Values estimated by a neural network for possibly hypothetical materials (not first-principles results):

Formula	Space group	System	Method	Remark	ε(0/1-) − E_v [eV]
orthorhombic ZnCd2Te3	Cmc21	Cu-for-Cd substitution	ML-r2SCAN+rVV10 with HSE06 band edges	further charges may be stable	0.29
monoclinic Ti4Ba2O9F2	C2/m	N-for-O substitution	ML-DD-RSH-CAM	further charges may be stable	2.80
rhombohedral Ba2MgB2O6	R-3m	Li-for-Mg substitution	ML-r2SCAN with HSE06 band edges	further charges may be stable	0.98
monoclinic MgSrP3O2N5	P21/c	C-for-N substitution	ML-HSE06 hybrid DFT	further charges may be stable	2.09
monoclinic CuAg2CsS2	C2/m	N-for-S substitution	ML-r2SCAN+rVV10 with HSE06 band edges	further charges may be stable	1.38
Rb2Pt(CN)4	Imma	interstitial H	ML-DD-RSH-CAM	further charges may be stable	4.72
cubic Cd4Te3S	P-43m	N-for-S substitution	ML-r2SCAN+rVV10 with HSE06 band edges	further charges may be stable	0.07
MgCdTeSe	R3m	Li on Mg's site	ML-r2SCAN+rVV10 with HSE06 band edges	further charges may be stable	0.09